These calculated values have been blurred a little, so none is exact

approximate HSE06 hybrid DFT gives a carbon atom occupying an oxygen lattice site next to a magnesium atom occupying a hafnium lattice site in ferroelectric orthorhombic hafnium(IV) oxide a binding energy of the complex for n-type limit, E_F = E_c (energy released on pairing) of -1.24 eV.
approximate HSE06 hybrid DFT predicts that an arsenic atom occupying a nitrogen lattice site next to a silicon atom occupying a gallium lattice site in wurtzite gallium mononitride in P6_3mc has a binding energy of the complex for neutral defects (energy released on pairing) of -0.15 eV.